Machine-learning estimates, not calculations

Within ML-estimated DFT-HSE06, B on Ge's site next to Sb on Ge's site in diamond-cubic Ge (Fd-3m) is found to have a binding energy (positive if they attract) (between neutral defects) of 1.09 eV.